# A fitted model's guesses for materials that may not exist (not calculations)

The (100) face of AlY3 (Pm-3m, #221) was studied in an ML model of the study of adsorption in HSE06 (starting from r²SCAN's structures), where its adsorption energy of H by HSE06 equals -1.1 eV.

Within ML-RPBE, the (100) surface of Sc2TiTe (Cmmm) is found to have an adsorption energy of H by RPBE of -0.9 eV.

The (001) surface of Sr4La3AgBi7 (P21) was studied in ML-RPBE, where its adsorption energy of H by RPBE equals 0.1 eV.

The (001) face of ZrHf3H2 (Pm, #6) was studied in an ML model of the study of adsorption in HSE06 (starting from r²SCAN's structures), where its adsorption energy of H by HSE06 equals -1.1 eV.

The (311) face of Pd5Hf2O5 (C2/m, #12) was studied in ML-RPBE, where its adsorption energy of H by RPBE equals -0.5 eV.

The (001) face of Ga2MgBa2P4O16 (P1, #1) was studied in ML-RPBE, where its adsorption energy of S by RPBE equals 1.2 eV.

The (010) face of Zr3Hf6LaCa7N6 (P2_1/m, #11) was studied in an ML model of the study of adsorption in HSE06 (starting from r²SCAN's structures), where its adsorption energy of CO by HSE06 equals -2.4 eV.

The (11-20) face of ScFe4F15 (R-3c, #167) was studied in ML-RPBE, where its adsorption energy of H2O by RPBE equals -1.0 eV.

Within ML-RPBE, the (023) surface of FeAlB3 (Cmcm) is found to have an adsorption energy of H by RPBE of -0.4 eV.

The (110) face of SnZnAs2 (I-42d, #122) was studied in an ML model of the study of adsorption in HSE06 (starting from r²SCAN's structures), where its adsorption energy of O by HSE06 equals 1.3 eV.

The (11-1) face of KSbS2O8 (P2_1/c, #14) was studied in an ML model of the study of adsorption in HSE06+D4 (starting from r²SCAN's structures), where its adsorption energy of N by HSE06+D4 equals 2.6 eV.

The (100) face of PdSr6Ba2 (Fm-3m, #225) was studied in ML-RPBE, where its adsorption energy of O by RPBE equals -2.5 eV.